Wherever a method is named below, the value is a machine-learned estimate of what it would give, not a calculation or measurement. Some random noise has been added.

For a system consisting of an yttrium dopant on an aluminum site adjacent to the zinc interstitial (Y_Al–Zn_i) in rhombohedral AlLaO3, the surrogate HSE06 complex binding energy (positive = bound) for neutral defects is 0.7 eV.
Density functional theory with surrogate HSE06 puts the pairing energy (> 0 is attractive) for neutral pair from neutral constituents for a N–W defect pair (N_Ge–Wᵢ) in zinc blende Si₀.₅Ge₀.₅ (an ordered alloy) at 2.3 eV.
Result for a defect pair of Br at the Si position and the Li interstitial (Br_Si–Li_i) in zinc blende SiGe (ordered alloy structure), surrogate HSE06 level, binding energy (positive if they attract) (between neutral defects): 1.1 eV.
For Pt in an interstitial position complexed with Sn-site Na (Ptᵢ–Na_{Sn}) in α-tin monoxide, we find the surrogate HSE06 complex binding energy (positive means attraction) for neutral pair from neutral constituents to be about 0.4 eV.
What does surrogate HSE06 give for the binding energy (positive if they attract) (between neutral defects) of a complex of the hydrogen interstitial and substitutional zinc on the germanium site in zinc blende Si0.5Ge0.5 (ordered mixed crystal)? 1.9 eV.
If you need the pair binding energy (neutral charge states, negative if unbound) for a single copper adatom in the first coordination shell of a vacancy left by a missing S atom in ML WS<sub>2</sub>, surrogate HSE06 gives about 2.50 eV.
For a system consisting of zinc occupying one Si site at the Si (110) face beneath a layer of Ir<sub>2</sub>Si (remark: an idealized interface), the surrogate r2SCAN best-site segregation energy is about -1.50 eV.
For Si-site S adjacent to an interstitial O atom in zinc-blende Si₀.₅Ge₀.₅ (alloy with ordered site occupancy), the binding energy of the complex (energy released on pairing) for neutral pair from neutral constituents at the surrogate HSE06 level of theory is about 1.0 eV.
In this work, the pair binding energy (isolated defects minus complex) for neutral defects for the S–Ta complex (S_{Ge}–Ta_{Si}) in zinc blende Si₀.₅Ge₀.₅ (alloy with ordered site occupancy) at the surrogate HSE06 level is 1.6 eV.
If you need the binding energy (positive if they attract) (between neutral defects) for Fe on Ge's site next to Sn on Si's site in zinc-blende SiGe (F-43m, an ordered alloy), surrogate HSE06 gives 0.4 eV.
This section concerns As on Ge's site next to Cu on Ge's site in diamond-cubic Ge (Fd-3m), whose E$_b$ (energy cost of separating the pair) for neutral pair from neutral constituents in surrogate HSE06 is 1.2 eV.
Here the impurity-modified work of separation for CuZn (110)/Ni<sub>2</sub>Si (210) with silicon at a coverage of 0.45 ML between film and substrate (remark: not checked against measurements) is given by surrogate r2SCAN as 1.9 J/m^2.
For TiO2-ended BaTiO<sub>3</sub> (001) coated with Nb (110), with sulfur at 12.6 atoms per nm² at the boundary (remark: this method failed a lab check: a work of adhesion's change between two substrates), surrogate r2SCAN+rVV10 gives the relaxed work of separation (cost per unit area of detaching the film, with the impurity on the more favourable face) as 0.5 J/m^2.
Within surrogate HSE06, the interstitial trapping energy (energy before capture minus energy after, neutral charge states throughout) for the Ag_i defect trapped by a monovacancy with one Se substituted in its first shell in diamond cubic silicon (#227) comes to 4.2 eV.
As for a Bi–Ru defect pair (Bi(Si)–Ru(i)) in 4H-SiC (P63mc), the binding energy (positive if they attract) (between neutral defects) with surrogate HSE06 comes out at 0.29 eV.
